Q: What does ML-r²SCAN give for NbNa₂Si₄O₁₁ (space group I4/m) (remark: without LO-TO splitting)?
A: The highest-frequency Γ mode without LO–TO splitting is 1153 1/cm.

Q: What does ML-r²SCAN give for Ni₅Ga₈O₁₀ (space group Cm) (remark: without LO-TO splitting)?
A: The highest-frequency Γ mode without LO–TO splitting is 684 1/cm.

Task: estimate the ML-r²SCAN result for La₂Y₆Si₁₀Ru₄Rh₃ (space group C2/m) (remark: without LO-TO splitting).
Answer: highest-frequency Γ mode without LO–TO splitting 402 1/cm

Q: What does ML-PBEsol+U give for In₂Sr₃SbO₇ (space group Amm2) (remark: without LO-TO splitting)?
A: The highest-frequency Γ mode without LO–TO splitting is 633 1/cm.